Learned estimates of DFT results for materials that may not exist (not simulated directly)

Task: estimate the ML-DFT-r2SCAN result for rhombohedral Sc4Ru2PtSn in R-3m.
Answer: predicted E_gap 0.0 eV

Task: estimate the ML-DFT-r2SCAN result for monoclinic BaSr3Sn2O8 in C2/m.
Answer: conduction-band effective mass 0.4 m0

Task: estimate the ML model of a learned potential result for a-Ga19As26S55.
Answer: density 3.3 g/cm^3

Q: What does ML-DFT-r2SCAN give for Eu4YSn4H14Pt2 in I-4m2?
A: The predicted E_gap is 0.0 eV.

Q: What does ML-DFT-r2SCAN give for orthorhombic Y3BO3N2 in Pmmm?
A: The electronic dielectric permittivity εel (r2SCAN meta-GGA) is 4.4.

Q: What does ML-DFT-r2SCAN give for the (110) surface of Co14Ga in P42/mnm?
A: The γ_surf is 2.3 J m-2.

Q: What does ML-r2SCAN+rVV10 give for rhombohedral RbPrSe2(10-11) grown on tetragonal CuGaS2(101) (remark: this method failed a lab check)?
A: The ideal work of separation (W_sep) is 0.6 J m-2.

Q: What does ML-DFT-r2SCAN give for trigonal Na2CeBr6 in P321?
A: The predicted E_gap is 1.3 eV.